Estimated by a model fitted to DFT

| compound | symmetry | system | theory | result |
|---|---|---|---|---|
| monoclinic ZrO2 | P21/c | Zn_Zr-Mn_i complex | ML-HSE06 | binding energy associated with Zn_Zr(-2) + Mn_i(0) → Zn_Zr–Mn_i(-2) 0.67 eV |
| crystalline InGaZnO4, with Ga and Zn ordered in rows | - | 1NN complex of the Sb-on-Zn substitution with F at an interstitial site | ML-estimated HSE06 | neutral-state association energy 2.88 eV |
| 3C-SiC | - | substitutional Cl on the C site next to the Te_C substitutional defect | ML-predicted HSE06 | energy gain upon Cl_C(+3) + Te_C(+2) → Cl_C–Te_C(+5) -2.25 eV |
| monoclinic HfO2 | P21/c | nearest-neighbor pair of a Co atom at an interstitial site and a missing Hf atom | estimated HSE06 | binding energy (positive if they attract) (v_Hf(-3) + Co_i(+2) → v_Hf–Co_i(-1)) 4.54 eV |